Surrogate-model predictions

estimated HSE06 predicts that the S_Si–P_C center in 4H-carborundum has a pairing energy (neutral pair from neutral constituents, positive if bound) of 1.12 eV.
ML-estimated HSE06 gives the Ta_Hf–B_Hf center in monoclinic hafnium(IV) oxide (remark: shallow levels aren't counted) a (-/0) acceptor level above the valence band of 4.78 eV.
estimated HSE06 gives the Zr_Al–Ti_Al center in theta-aluminum(III) oxide (remark: shallow levels aren't counted) a (0/+) donor level above the valence band of 4.8 eV.
surrogate HSE06 gives the Li_i–C_i center in wurtzite gallium mononitride in P6_3mc a pairing energy ((C_i–Li_i)⁻ formed from C_i⁻ + Li_i⁺ + e⁻, positive if bound) of 1.34 eV.
ML-HSE06 predicts that Sb on Zr's site next to W on Zr's site in monoclinic ZrO2 in P21/c has a pairing energy ((Sb_Zr–W_Zr)³⁺ formed from Sb_Zr⁺ + W_Zr²⁺, positive if bound) of -0.1 eV.